Approximate values from a learned model for real and hypothetical materials (not calculations).

* SrCu(CO<sub>3</sub>)<sub>2</sub> [P-1, #2]: ML-r2SCAN meta-GGA effective mass of a hole (m*<sub>h</sub>) 4.5 m₀
* Pb<sub>2</sub>SnCl<sub>8</sub> [C2/m, #12]: ML-r²SCAN+rVV10 effective mass of a hole (m*<sub>h</sub>) 2.21 m₀
* β-lead difluoride: ML-r²SCAN, averaged at 300 K, over all directions ⟨m<sub>h</sub>*⟩ 2.87 m₀
* AgSbF6 [R-3]: ML-r2SCAN meta-GGA effective mass of a hole (m*<sub>h</sub>) 9.6 m₀